A fitted model's guesses for known or invented materials (not first-principles results)

| Formula | Symmetry | Theory | Surface energy [J/m2] |
|---|---|---|---|
| YSc2Al4Sb2O12 (1 1 3) | P-4m2 | ML-r²SCAN | 1.14 |
| Sr6Co3HgAu2 (21-30) | P63/mmc | ML-r²SCAN | 0.57 |
| GaIrSe3 (0001) | P-3m1 | ML-r²SCAN+rVV10 | 0.16 |
| BaHf4GeB5O2 (1 0 0) | I-4m2 | ML-r²SCAN | 1.56 |